Calculated results with some random noise added

The complex formed by Nb replacing Hf and S replacing O (Nb_Hf–S_O) in baddeleyite-type HfO2 was studied in approximate HSE06 (remark: Nb_Hf–S_O(+7) may not be converged; S_O(+8) may not be converged; a level of Nb_Hf–S_O may be missing), where its binding energy for Fermi level at the host's own trapped hole's level (energy cost of separating the pair) equals -2.14 eV.